Estimates for ideal, clean interfaces

Within estimated r2SCAN+rVV10, a Ce(111)/LiCl(110) (rock salt type) stack (remark: this method failed a lab check: a work of adhesion's change between two substrates) is found to have an ideal work of separation (W_sep) of 0.71 J/m^2.
Pnnm OsP2(001) on Fd-3m MgAl2O4(111) was studied in estimated r2SCAN+rVV10, where its separation work equals 2 J/m^2.
Within estimated r2SCAN+rVV10, Pcca BiGaO3(001) on Cmcm NaAlF4(010) is found to have a separation work of 0.44 J/m^2.
a Pd(001)/B₂O₃(011̄1) (trigonal boria type) stack was studied in estimated r2SCAN+rVV10 (remark: this method failed a lab check: a work of adhesion's change between two substrates), where its ideal work of separation (W_sep) equals 0.5 J/m^2.
a La(001)/Ni₂Si(101) (Co2Si type) stack was studied in estimated r2SCAN+rVV10 (remark: this method has passed no lab check, and failed one on pairs that react), where its ideal work of separation (W_sep) equals 3.18 J/m^2.
a Mo(110)/ReB₂(112̄0) (rhenium diboride type) stack was studied in estimated r2SCAN+rVV10 (remark: this method has passed no lab check, and failed one on pairs that react), where its ideal work of separation (W_sep) equals 5.59 J/m^2.
Within estimated r2SCAN+rVV10, the Fm3̄m ThSe(100)/Fm3̄m Ag(111) interface is found to have a separation work of 1.36 J/m^2.
the P6₃/mmc Sc₂O₂S(0001)/Pmmm KAuO₂(011) interface was studied in estimated r2SCAN+rVV10, where its separation work equals 0.73 J/m^2.
the Pbam Ru₅Si₃(010)/I4₁/a CaWO₄(001) interface was studied in estimated r2SCAN+rVV10 (remark: this method failed a lab check: work of separation), where its separation work equals 1 J/m^2.
Within estimated r2SCAN+rVV10, the Pnma Cr₃C(010)/Cmcm SnSe(010) interface (remark: this method failed a lab check: work of separation) is found to have a separation work of 2.57 J/m^2.
a Pt(001)/PtSi(011) (MnP type) stack was studied in estimated r2SCAN+rVV10 (remark: this method has passed no lab check, and failed one on pairs that react), where its ideal work of separation (W_sep) equals 4.04 J/m^2.
the Im3̄m Mo(100)/Fm3̄m Li₃Sb(110) interface was studied in estimated r2SCAN+rVV10 (remark: this method failed a lab check: work of separation), where its separation work equals 1.77 J/m^2.
the C2/m Pt₃Si(110)/P4/nmm PrOCl(001) interface was studied in estimated r2SCAN+rVV10 (remark: this method failed a lab check: work of separation), where its separation work equals 0.58 J/m^2.
Within estimated r2SCAN+rVV10, Fm-3m Pt(110) on I4mm BaSrTi2O6(100) [perovskite (110)] (remark: this method failed a lab check: work of separation) is found to have a separation work of 1.71 J/m^2.
P63/mmc Cr2AlC(10-10) on P-3m1 SiTe2(0001) was studied in estimated r2SCAN+rVV10, where its separation work equals 1.18 J/m^2.
the P6₂22 TaGe₂(101̄0)/P3̄m1 TiTe₂(0001) interface was studied in estimated r2SCAN+rVV10, where its separation work equals 1.13 J/m^2.
the Im3̄m Mo(100)/Cmce Ba₅Sb₄(100) interface was studied in estimated r2SCAN+rVV10 (remark: this method failed a lab check: work of separation), where its separation work equals 2.12 J/m^2.
the I4/mcm Hf₂Ge(101)/P4̄2₁m BaS₃(101) interface was studied in estimated r2SCAN+rVV10 (remark: this method failed a lab check: work of separation), where its separation work equals 2.31 J/m^2.
Fm-3m NdTe(100) on Pa-3 ZnSe2(100) was studied in estimated r2SCAN+rVV10 (remark: this method failed a lab check: work of separation), where its separation work equals 1.44 J/m^2.
Within estimated r2SCAN+rVV10, the Fdd2 Sr₃P₄(110)/P2₁3 ZrOS(100) interface is found to have a separation work of 1.97 J/m^2.
the I4₁md NbAs(001)/Fm3̄m NaI(110) interface was studied in estimated r2SCAN+rVV10 (remark: this method failed a lab check: work of separation), where its separation work equals 0.9 J/m^2.
the P4₂/n Hf₃Ge(100)/Cmc2₁ Bi₂SiO₅(100) interface was studied in estimated r2SCAN+rVV10 (remark: this method failed a lab check: work of separation), where its separation work equals 4.44 J/m^2.
the P4/mbm Hf₃Ge₂(100)/P6₃/mmc Ru(0001) interface was studied in estimated r2SCAN+rVV10, where its separation work equals 4.15 J/m^2.
Within estimated r2SCAN+rVV10, the I4/mmm TaNi₂(112)/Pm3̄m Sr₃BiN(110) interface (remark: this method failed a lab check: work of separation) is found to have a separation work of 2.88 J/m^2.
the I222 Ag₂BaSnSe₄(001)/Fm3̄m Cs₂PtCl₆(100) interface was studied in estimated r2SCAN+rVV10, where its separation work equals 0.28 J/m^2.
the Cmmm Ta₅B₆(010)/I4̄2d SiO₂(110) interface was studied in estimated r2SCAN+rVV10 (remark: this method failed a lab check: work of separation), where its separation work equals 1.96 J/m^2.
Within estimated r2SCAN+rVV10, the P6₃/mmc Tl(0001)/F4̄3m GaSb(110) interface (remark: this method failed a lab check: work of separation) is found to have a separation work of 0.59 J/m^2.
Within estimated r2SCAN+rVV10, the Pnma NiSi(011)/P4/nmm Ta₂Se(001) interface is found to have a separation work of 0.71 J/m^2.
the I4̄2d AgAlS₂(101)/I4̄2d ZnGeAs₂(100) interface was studied in estimated r2SCAN+rVV10, where its separation work equals 0.86 J/m^2.
the Fm3̄m ScSe(100)/Fd3̄m HfW₂(111) interface was studied in estimated r2SCAN+rVV10, where its separation work equals 2.34 J/m^2.
Within estimated r2SCAN+rVV10, Pnma Ni2Si(001) on F-43m InP(110) (remark: this method failed a lab check: work of separation) is found to have a separation work of 2 J/m^2.
the Fd3̄m LaNi₂(110)/I4̄3m Pd₁₆S₇(110) interface was studied in estimated r2SCAN+rVV10, where its separation work equals 3.47 J/m^2.